Estimates, from a fitted model

# ML-estimated average volume per atom [Å³]; ML-estimated Debye temperature Θ_D [K]; ML-estimated enthalpy of formation from the elements [eV/atom]; ML-estimated thermal conductivity κ [W/(m K)]; ML-estimated melting point [kelvin]
BaBiAsO5 = 16.34, 269, -2.02, 1.53, 1400
Zn5S2O6F6 = 12.40, 344, -2.02, 1.83, 960
V0.92Fe0.08SeO4 = 13.14, 367, -1.66, 2.27, 990
TaCr4BrO8 = 11.99, 464, -2.44, 3.75, 2200
SrGd2ZnO5 = 13.67, 391, -3.21, 1.83, 2000
SrSb2Se6 = 28.1, 175, -0.61, 0.99, 930
TiTeH6C2NF3 = 11.89, 229, -1.01, 1.37, 490
CsLa12Be4Sb4O28 = 15.37, 350, -3.14, 1.37, 1800